Surrogate-model predictions

| Formula | Theory | Remark | Work of separation [J/m²] |
|---|---|---|---|
| P63/mmc AuSn(10-10) on Fm-3m Co2FeAl(100) | ML-r²SCAN+rVV10 | - | 2.9 |
| Al$_3$Sc(111) on an α-cristobalite-structured SiO$_2$(101) substrate | ML-r²SCAN+rVV10 | this method failed a lab check: a work of adhesion's change between two substrates | 0.3 |
| cubic Pd$_3$Sn(110)/orthorhombic PtSi(011) interface | ML-r²SCAN+rVV10 | - | 3.1 |
| α-W(110)/α-MoB(001) interface | ML-r²SCAN+rVV10 | - | 6 |
| AgMg(110) on a Ta-terminated tungsten carbide-structured TaN(0001) substrate | ML-r²SCAN+rVV10 | this method has passed no lab check, and failed one on pairs that react | 3.5 |
| tetragonal Zr$_3$Te(100)/cubic Co$_2$MnSi(110) interface | ML-r²SCAN+rVV10 | - | 3.2 |
| hexagonal AlB$_2$(10$\bar{1}$1)/orthorhombic BaZnF$_4$(010) interface | ML-r²SCAN+rVV10 | this method failed a lab check: work of separation | 0.8 |
| trigonal Ni$_2$In$_3$(01$\bar{1}$1)/cubic BN(110) interface | ML-r²SCAN+rVV10 | this method failed a lab check: work of separation | 0.7 |
| hexagonal Nb$_3$S$_4$(10$\bar{1}$0)/orthorhombic W$_2$C(010) interface | ML-r²SCAN+rVV10 | - | 2.6 |
| cubic SrMg(111)/tetragonal LaOF(100) interface | ML-r²SCAN+rVV10 | this method failed a lab check: work of separation | 1 |
| monoclinic LaNbO$_4$(010)/monoclinic SrAl$_4$O$_7$(110) interface | ML-r²SCAN+rVV10 | - | 1.4 |
| orthorhombic Ag$_3$AsS$_4$(010)/rhombohedral Th$_3$N$_4$(0001) interface | ML-r²SCAN+rVV10 | - | 1 |